Surrogate-model predictions

| compound | system | functional | remark | result |
|---|---|---|---|---|
| theta-alumina | missing aluminum atom paired with sulfur substituting for oxygen | ML-predicted HSE06 | shallow levels aren't counted | (0/1-) CTL above the VBM 2.45 eV |
| 4H-silicon carbide | gallium substituting for silicon paired with bismuth substituting for carbon | surrogate HSE06 | - | binding energy E_b (neutral pair from neutral constituents, isolated defects minus complex) 3.18 eV |